Formula  Space group  System  Method  Ionization potential (IP) [eV]
orthorhombic Li2SiP2(130)  Ibam  -  ML-r2SCAN+rVV10  4.04
tetragonal Sr4Al6WO16(102)  I-4  -  ML-DFT-r2SCAN  5.19
Cu3MgFe2O8  C2/m  (10-1) surface  ML-DFT-r2SCAN  5.64
orthorhombic nickel chromate (NiCrO4)  Cmcm  (023) surface plane  ML-r2SCAN+U  7.63
monoclinic Cs3AlSe3(11-1)  C2/c  -  ML-DFT-r2SCAN  3.57
LiCuMg3S4  R3m  (11-20) surface  ML-DFT-r2SCAN  4.60
Tl2Fe3S4  Ibam  (051) surface  ML-DFT-r2SCAN  4.30
WB2O6  P21  (001) surface  ML-r2SCAN+U+rVV10  8.69
LiGaTi2O6  P-31m  (10-11) surface  ML-DFT-r2SCAN  7.44
monoclinic B(TeO3)F(100)  P21/m  -  ML-DFT-r2SCAN  7.73
monoclinic Cs3KCd2Pb2(001)  Pm  -  ML-DFT-r2SCAN  1.80
rhombohedral MgSbSe2Br(0001)  R-3m  -  ML-r2SCAN+rVV10  5.90
orthorhombic LiGeTaO5(102)  Pnma  -  ML-r2SCAN+rVV10  6.82
orthorhombic In2CaO4(001)  Pbam  -  ML-r2SCAN+U  5.80
NaF  P63/mmc  (21-30) surface  ML-DFT-r2SCAN  6.65
monoclinic Sr2Mg2Hf3ZrO12(110)  Cm  -  ML-DFT-r2SCAN  5.84
trigonal Sr3CaP2O9(01-12)  P-3m1  -  ML-DFT-r2SCAN  5.16
orthorhombic NaPbBO4(112)  Pnma  -  ML-DFT-r2SCAN  6.23
CuFe2O2(AsO4)  C2  (001) surface  ML-DFT-r2SCAN  5.30
CaMo2O8  P-3m1  (0001) surface  ML-DFT-r2SCAN  9.02
tetragonal Bi10PdO9Br10(001)  P-4  -  ML-r2SCAN+rVV10  6.02
orthorhombic Al2GaN3(210)  Pnma  -  ML-DFT-r2SCAN  5.74
GaIrO3  P63/mmc  (0001) surface  ML-DFT-r2SCAN  5.24
orthorhombic gallium nitride (GaN)  Cmc21  (010) surface plane  ML-DFT-r2SCAN  5.96
triclinic Mg3Ti9Zn2N6O14(101)  P1  -  ML-r2SCAN+rVV10  5.82
LuGaN2  P4/n  (111) surface  ML-r2SCAN+rVV10  4.30
Pa6CrPd6Pb3Se2S18  P21  (10-1) surface  ML-DFT (LDA)  4.92
orthorhombic TiOClF(010)  Cmcm  -  ML-r2SCAN+rVV10  8.20
orthorhombic K2CsAlAs2(010)  Cmce  -  ML-DFT-r2SCAN  1.63
orthorhombic Ca3Zn3Si4Te7S3(131)  C222  -  ML-r2SCAN+rVV10  4.95
monoclinic YAg3Sc2S6(11-1)  C2/m  -  ML-DFT-r2SCAN  5.82
monoclinic CrV2(PO4)3(100)  C2/c  -  ML-r2SCAN+U  5.97